1. Cd0.875Mg0.125S0.75Te0.25/In0.5625Al0.4375As0.5625Sb0.4375, coherently strained to (001)-oriented InP: ML-HSE06+SOC (remark: this method failed a lab check) conduction band offset (In0.5625Al0.4375As0.5625Sb0.4375 relative to Cd0.875Mg0.125S0.75Te0.25) 0.51 eV
2. a-ZrO2 with a largely disordered ReTl overlayer: ML-DFT (r2SCAN) (remark: a learned potential made the glass; this method failed a lab check) eWF 4.04 eV
3. ZrBa2Se4 (I4/mmm), V_{Ba} migration, ion charge: 2, path: the easiest: ML-HSE06 on a learned potential's paths migration energy ΔEm 0.81 eV
4. monolayer BiOBr on AuAl2(111): ML-r²SCAN+rVV10 with HSE06 band edges (remark: this method failed a lab check) n-type Schottky barrier -0.49 eV
5. PdCdY3GdO9(010) slab (Cc), from the bulk band edges: ML-DFT (r2SCAN) VBM depth below vacuum 5.33 eV
6. Al2Sn4Ir2Co3(0001) slab (P-3m1): ML-RPBE adsorption energy of atomic hydrogen at the GGA-RPBE level -0.36 eV
7. LaOBr(001) (matlockite type) with a Rh(001) overlayer: ML-r²SCAN+rVV10 with HSE06 band edges n-type Schottky barrier 1.69 eV
8. ordered Zr1.8Ti1.2N4(10-17) slab (R-3m): ML-r²SCAN+rVV10 VBM depth below vacuum 5.06 eV
9. amorphous Al0.06Ge0.05Te0.89: ML-r²SCAN+D3 (remark: a learned potential made the glass) estimated Eg (without band tails) 0.89 eV
10. Ag2CdZrTe2Se2 (Fmm2), Se vacancy, in the growth that favours it most: ML-r²SCAN+rVV10 with HSE06 band edges (remark: further charges may be stable) defect formation energy with EF halfway between the VBM and CBM 2.24 eV
11. VZn3 on AlGaN2(0001): ML-r²SCAN with HSE06 band edges (remark: this method failed a lab check) n-type Schottky barrier 1.52 eV
12. Fd-3m LaRu2(110) on P63/mmc Al5C3N(0001): ML-r²SCAN+rVV10 with HSE06 band edges (remark: this method failed a lab check) n-type Schottky barrier 0.65 eV